ML-HSE06 gives interstitial O in KLi2BO3 (Pmmn) (remark: further charges may be stable) a transition level above valence band (0/-1) of 2.76 eV.
ML-DD-RSH-CAM gives a C(As) center in ZnAs2 (zinc diarsenide) (P4_32_12) (remark: further charges may be stable) a transition level above valence band (0/-1) of 0.22 eV.
ML-r2SCAN with HSE06 band edges gives a Cl(O) center in orthorhombic aluminum molybdate (remark: further charges may be stable) a transition level above valence band (0/-1) of 5.30 eV.
ML-HSE06 predicts that a Fe(Ga) center in Cu2Ga2Te3S (C2) (remark: further charges may be stable) has a transition level above valence band (0/-1) of 0.18 eV.
ML-r2SCAN with HSE06 band edges gives Mg on Al's site in GaAlF6 (R-3) (remark: further charges may be stable) a transition level above valence band (0/-1) of 2.94 eV.
ML-r2SCAN with HSE06 band edges gives an Ir(F) center in Sr2NF (strontium nitride fluoride) (Fd-3m) (remark: further charges may be stable) a transition level above valence band (0/-1) of 1.06 eV.
ML-r2SCAN+rVV10 with HSE06 band edges predicts that S vacancy in Mo2Se3S (P-6m2) (remark: further charges may be stable) has a transition level above valence band (0/-1) of 0.79 eV.
ML-DD-RSH-CAM predicts that Mg on Cs's site in Cs3CdTe3 (C2/m) (remark: further charges may be stable) has a transition level above valence band (0/-1) of 2.09 eV.
ML-HSE06 predicts that a S(N) center in Sr2GaGeN (P2_1/m) (remark: further charges may be stable) has a transition level above valence band (0/-1) of 0.51 eV.
ML-HSE06 gives a C(P) center in zinc tin phosphide ZnSnP14 (Pnma) (remark: further charges may be stable) a transition level above valence band (0/-1) of 0.49 eV.
ML-DD-RSH-CAM gives Mg on In's site in InAl3P4 (P-43m) (remark: further charges may be stable) a transition level above valence band (0/-1) of 0.16 eV.
ML-r2SCAN+rVV10 with HSE06 band edges predicts that Li on Mg's site in MgCdTe2 (Pmc21) (remark: further charges may be stable) has a transition level above valence band (0/-1) of 0.28 eV.
ML-r2SCAN+rVV10 with HSE06 band edges predicts that P on Mg's site in MgGeP2 (I-42d) (remark: further charges may be stable) has a transition level above valence band (0/-1) of 1.43 eV.
ML-r2SCAN with HSE06 band edges gives a Si(P) center in BaCu2(PO4)2 (P2_1/c) (remark: further charges may be stable) a transition level above valence band (0/-1) of 1.50 eV.
ML-HSE06 gives Mg on Ga's site in Sr2GaSiP (P21/m) (remark: further charges may be stable) a transition level above valence band (0/-1) of 0.01 eV.
ML-r2SCAN+rVV10 with HSE06 band edges gives C vacancy in C9H14GdN3O10 (P-1) (remark: further charges may be stable) a transition level above valence band (0/-1) of 3.59 eV.